Surrogate-model predictions for possibly hypothetical materials

With ML-r2SCAN, we obtain for Au3RhSr6 [P21/c] an intraband plasma frequency of 1.76 eV.
With ML-HSE06, we obtain for Se on As's site in Sr2MgAs2 [Cmc21] (remark: further charges may be stable) a charge-state transition level (0/+1) referenced to the VBM of 1.83 eV.
Calculations on CoRh3Nb2 [P63/mmc] with ML-r2SCAN yield a ΔEf of -0.32 eV per atom.
With ML-r2SCAN with HSE06 band edges, we obtain for the O self-interstitial in calcium tellurate (CaTeO4) [P2/c] (remark: further charges may be stable) a charge-state transition level (0/+1) referenced to the VBM of 1.75 eV.